## Ac2NiZrO6 (P21/c)
ML-r2SCAN shifted to the HSE06 gap results
direct absorption at 589 nm: 0 per μm